Values estimated by a neural network for possibly hypothetical materials.

ML-DFT-r2SCAN run on Po6MoBi2 [P-62m, #189] finished: lowest principal unscreened plasma frequency = 1.34 eV